Q: What does ML-hybrid DFT (HSE06) give for Ti2Cr4CoSe9 [P-3m1]?
A: The predicted band gap is 0.2 eV.

Q: What does ML-hybrid DFT (HSE06) give for Rb2Y2PaTe6 [C2/m]?
A: The predicted band gap is 2.0 eV.

Q: What does ML-hybrid DFT (HSE06) give for YZrTaN3 [P21/m]?
A: The predicted band gap is 0.0 eV.

Q: What does ML-evGW0 give for K2Na2OBr2 [I4/mmm]?
A: The predicted band gap is 4.6 eV.

Q: What does ML-HSE06+D3 give for Sc2GaErO6 [R3m] (remark: 4f levels left out)?
A: The predicted band gap is 5.7 eV.

Task: estimate the ML-GW (G₀W₀@r²SCAN) result for La3LuO6 [Ia-3].
Answer: predicted band gap 4.8 eV

Task: estimate the ML-HSE06 with spin-orbit coupling result for Na6YScBi4 [P1].
Answer: predicted band gap 0.7 eV

Task: estimate the ML-hybrid DFT (HSE06) result for CuBeAlO3 [P3m1].
Answer: predicted band gap 3.8 eV

Q: What does ML-hybrid DFT (HSE06) give for Au8TaO6 [R-3]?
A: The predicted band gap is 0.0 eV.

Q: What does ML-hybrid DFT (HSE06) give for KInS2 [R-3m]?
A: The predicted band gap is 2.9 eV.

Task: estimate the ML model of an optimally tuned hybrid with spin-orbit coupling result for LiCd2GaSe6S2 [I-42m].
Answer: predicted band gap 2.6 eV

Task: estimate the ML-hybrid DFT (HSE06) result for NaInO2 [R-3m].
Answer: predicted band gap 3.7 eV

Q: What does ML-GW (G₀W₀@r²SCAN) give for Rb6Na4Re3Sn2F30 [P1]?
A: The predicted band gap is 5.4 eV.

Q: What does ML-hybrid DFT (HSE06) give for Cu2Ir6O11F6 [C2/c]?
A: The predicted band gap is 0.4 eV.

Task: estimate the ML-hybrid DFT (HSE06) result for Ba7La18In9O5 [P4/nmm].
Answer: predicted band gap 0.0 eV

Task: estimate the ML-hybrid DFT (HSE06) result for CrNpS3 [Pmn21].
Answer: predicted band gap 1.2 eV

Q: What does ML-GW (G₀W₀@HSE06) give for Sc4In7GaN12 [I-4]?
A: The predicted band gap is 2.3 eV.

Q: What does ML-hybrid DFT (HSE06) give for LaB3O6 [P21]?
A: The predicted band gap is 7.4 eV.

Task: estimate the ML-hybrid DFT (HSE06) result for Ba6TeN2 [C2/c].
Answer: predicted band gap 0.0 eV

Q: What does ML-hybrid DFT (HSE06) give for ordered Rb0.75Li0.25Br [P21212]?
A: The predicted band gap is 5.3 eV.

Task: estimate the ML-hybrid DFT (HSE06) result for Be2Al7ZnSi2GeN13 [C2/c].
Answer: predicted band gap 5.0 eV

Task: estimate the ML-hybrid DFT (HSE06) result for La2Sc10AsSe2S10 [P4mm].
Answer: predicted band gap 0.0 eV

Q: What does ML-hybrid DFT (HSE06) give for CaCl2·H2O [Pnma]?
A: The predicted band gap is 6.8 eV.

Q: What does ML-hybrid DFT (HSE06) give for Na11Zr6Ge3Sb3O31 [P-1]?
A: The predicted band gap is 5.1 eV.

Q: What does ML-hybrid DFT (HSE06) give for Na2Te [C2/m]?
A: The predicted band gap is 2.6 eV.

Task: estimate the ML-hybrid DFT (HSE06) result for Li3Co4O8 [R-3m].
Answer: predicted band gap 2.6 eV

Q: What does ML-hybrid DFT (HSE06) give for Ba5GeBi2 [Pnma]?
A: The predicted band gap is 0.7 eV.

Q: What does ML-hybrid DFT (HSE06) give for YTeF [C2/m]?
A: The predicted band gap is 2.0 eV.

Q: What does ML-HSEsol give for Cs2TiO3 [P-1]?
A: The predicted band gap is 5.2 eV.

Task: estimate the ML-hybrid DFT (HSE06) result for CuNiRhO4 [Imma].
Answer: predicted band gap 0.0 eV

Task: estimate the ML-hybrid DFT (HSE06) result for CaNpF6 [Fm-3m].
Answer: predicted band gap 4.4 eV

Task: estimate the ML-hybrid DFT (HSE06) result for C20H8NiSe12 [P-1].
Answer: predicted band gap 0.3 eV